Surrogate-model predictions

According to ML-predicted r2SCAN+rVV10, Fm-3m erbium antimonide (100) with an I4/mmm zirconium dihydride (101) overlayer has a work per unit area to separate the interface into two free surfaces of 1.49 J/m2. According to ML-predicted r2SCAN+rVV10, F-43m zinc telluride (110) with a Fm-3m silver(110) overlayer (remark: this method failed a lab check: work of separation) has a work per unit area to separate the interface into two free surfaces of 0.82 J/m2. According to ML-predicted r2SCAN+rVV10, Pa-3 ruthenium diselenide (100) with a Fm-3m aluminum(111) overlayer (remark: this method failed a lab check: work of separation) has a work per unit area to separate the interface into two free surfaces of 1.33 J/m2. According to ML-predicted r2SCAN+rVV10, Pna21 lithium triborate (100) with an I4/m Hf5Te4(100) overlayer (remark: this method failed a lab check: work of separation) has a work per unit area to separate the interface into two free surfaces of 0.9 J/m2. At the ML-predicted r2SCAN+rVV10 level, P4/mmm TiAlN2(001) [rock salt (100)] with a P63/mmc magnesium(10-11) overlayer shows a work per unit area to separate the interface into two free surfaces of 1.55 J/m2. According to ML-predicted r2SCAN+rVV10, Fd-3m zinc chromite (111) with a Pm-3m lanthanum tristannide (111) overlayer (remark: this method failed a lab check: work of separation) has a work per unit area to separate the interface into two free surfaces of 1.42 J/m2. According to ML-predicted r2SCAN+rVV10, Fd-3m MgCu2(111) on Fm-3m NiSi2(111) has a work per unit area to separate the interface into two free surfaces of 2.79 J/m2. According to ML-predicted r2SCAN+rVV10, Pm-3m MgAu(110) on P41212 Ti5Si4(001) has a work per unit area to separate the interface into two free surfaces of 2.26 J/m2. At the ML-predicted r2SCAN+rVV10 level, Immm Sr2PdO3(001) with an Immm cesium peroxide (011) overlayer shows a work per unit area to separate the interface into two free surfaces of 0.32 J/m2. According to ML-predicted r2SCAN+rVV10, P4/mmm TaRu(110) with a P4/mmm BaNb4O6(100) overlayer has a work per unit area to separate the interface into two free surfaces of 4.02 J/m2. According to ML-predicted r2SCAN+rVV10, F-43m CdS(110) on R-3m CuFeO2(01-12) has a work per unit area to separate the interface into two free surfaces of 0.61 J/m2. At the ML-predicted r2SCAN+rVV10 level, I4/mmm molybdenum disilicide (101) with an Ibam Ti6Ge5(010) overlayer shows a work per unit area to separate the interface into two free surfaces of 3.2 J/m2. According to ML-predicted r2SCAN+rVV10, gallium(010) deposited on fluorite-type cadmium fluoride (111) (remark: this method failed a lab check: a work of adhesion's change between two substrates) has a reversible work per unit area to separate the interface into two free surfaces of 0.99 J/m2. According to ML-predicted r2SCAN+rVV10, P-6m2 WN(10-10) on Pm-3m PbTiO3(110) (remark: this method failed a lab check: work of separation) has a work per unit area to separate the interface into two free surfaces of 0.94 J/m2. At the ML-predicted r2SCAN+rVV10 level, Fd-3m germanium(111) with a Cmcm LaRh(010) overlayer (remark: this method failed a lab check: work of separation) shows a work per unit area to separate the interface into two free surfaces of 2.13 J/m2. According to ML-predicted r2SCAN+rVV10, P-3m1 platinum diselenide (0001) with an I41md tantalum arsenide (001) overlayer has a work per unit area to separate the interface into two free surfaces of 1.52 J/m2. According to ML-predicted r2SCAN+rVV10, Cmcm titanium disilicide (010) with a Pm-3m MgAu(100) overlayer has a work per unit area to separate the interface into two free surfaces of 2.4 J/m2. At the ML-predicted r2SCAN+rVV10 level, F-43m GaP(111)B on Fm-3m Xe(111) shows a work per unit area to separate the interface into two free surfaces of 0.18 J/m2. According to ML-predicted r2SCAN+rVV10, Fm-3m aluminum(100) with a P6/mmm vanadium diboride (10-12) overlayer has a work per unit area to separate the interface into two free surfaces of 3.21 J/m2. At the ML-predicted r2SCAN+rVV10 level, I41/amd Sn(101) on R-3m RbLaO2(0001) (remark: this method failed a lab check: work of separation) shows a work per unit area to separate the interface into two free surfaces of 0.29 J/m2. According to ML-predicted r2SCAN+rVV10, P21/c MoO2(010) on P4/mmm FeNi(101) has a work per unit area to separate the interface into two free surfaces of 2.28 J/m2. At the ML-predicted r2SCAN+rVV10 level, Fd-3m LuIr2(100) on R3c BiAlO3(11-20) (remark: this method failed a lab check: work of separation) shows a work per unit area to separate the interface into two free surfaces of 3.56 J/m2. According to ML-predicted r2SCAN+rVV10, P-3m1 MgAl2C2(0001) with an I4/mmm zirconium dihydride (101) overlayer (remark: this method failed a lab check: work of separation) has a work per unit area to separate the interface into two free surfaces of 2.47 J/m2. At the ML-predicted r2SCAN+rVV10 level, P4/nmm CuMnAs(100) with a P63/mmc Mo2GaC(0001) overlayer shows a work per unit area to separate the interface into two free surfaces of 3.81 J/m2. According to ML-predicted r2SCAN+rVV10, F-43m beryllium sulfide (110) with a R-3 CaPdF6(11-20) overlayer has a work per unit area to separate the interface into two free surfaces of 1 J/m2. According to ML-predicted r2SCAN+rVV10, P63/mmc Mg(0001) on I-42d AgAlS2(101) (remark: this method failed a lab check: work of separation) has a work per unit area to separate the interface into two free surfaces of 1.11 J/m2. According to ML-predicted r2SCAN+rVV10, Ca(111) on CeO2(111) (fluorite structure) (remark: this method failed a lab check: a work of adhesion's change between two substrates) has a reversible work per unit area to separate the interface into two free surfaces of 2.59 J/m2. At the ML-predicted r2SCAN+rVV10 level, I41/amd tin(110) with an I4/mmm Hf3Te2(001) overlayer shows a work per unit area to separate the interface into two free surfaces of 0.41 J/m2. According to ML-predicted r2SCAN+rVV10, Fd-3m magnesium orthogermanate (111) with a P42/mnm molybdenum dioxide (101) overlayer (remark: this method failed a lab check: work of separation) has a work per unit area to separate the interface into two free surfaces of 3.02 J/m2. At the ML-predicted r2SCAN+rVV10 level, P-3m1 Co2AlSi2(01-11) with a Cmcm CaTi2O4(021) overlayer shows a work per unit area to separate the interface into two free surfaces of 3.02 J/m2. According to ML-predicted r2SCAN+rVV10, Pm-3m TaIr3(100) on R3c BiFeO3(11-20) (remark: this method failed a lab check: work of separation) has a work per unit area to separate the interface into two free surfaces of 3.24 J/m2. At the ML-predicted r2SCAN+rVV10 level, I4/mcm Ir3Si(001) with a Fm-3m hafnium carbide (100) overlayer shows a work per unit area to separate the interface into two free surfaces of 3.79 J/m2.